Estimates for ideal, clean interfaces

{"compound": "aluminum (111) deposited on Sc-terminated aluminium diboride-type scandium diboride (11−21)", "method": "estimated r2SCAN+rVV10", "remark": "this method has passed no lab check, and failed one on pairs that react", "work of separation [J/m²]": 2}
{"compound": "cubic HoTl (111) grown on tetragonal Na2HgO2 (110)", "method": "estimated r2SCAN+rVV10", "remark": "this method failed a lab check: work of separation", "work of separation [J/m²]": 1.7}
{"compound": "P4/mbm Hf3Ge2(100) on Fm-3m Al(100)", "method": "estimated r2SCAN+rVV10", "work of separation [J/m²]": 2.9}
{"compound": "magnesium (0001) deposited on ζ-Fe2N-type dimolybdenum carbide (101)", "method": "estimated r2SCAN+rVV10", "remark": "this method has passed no lab check, and failed one on pairs that react", "work of separation [J/m²]": 2.6}